Learned estimates of DFT results for possibly hypothetical materials (not simulated directly)

Formula & Symmetry & System & Functional & E$_{vac}$ − E$_{VBM}$ [eV] \\
\hline
strontium carbodiimide(100) slab & No. 119 & - & ML-r2SCAN+rVV10 & 4.66 \\
BaAl$_{12}$O$_{19}$(10-12) slab & No. 194 & - & ML-DFT-r2SCAN & 4.98 \\
LuMgGaS4 & Imma & (101) surface & ML-DFT-r2SCAN & 5.09 \\
dizinc titanate(001) slab & No. 139 & - & ML-DFT-r2SCAN & 5.99 \\
InTaSe$_3$(001) slab & No. 62 & - & ML-r2SCAN+rVV10 & 5.12 \\
Al6(BO4)(BO3) & P21 & (001) surface & ML-DFT-r2SCAN & 5.04 \\
Ba$_4$In$_2$As$_3$I$_5$(010) slab & No. 25 & - & ML-r2SCAN+rVV10 & 4.88 \\
C$_9$H$_7$BN$_{10}$(021) slab & No. 2 & - & ML-DFT-r2SCAN & 6.65 \\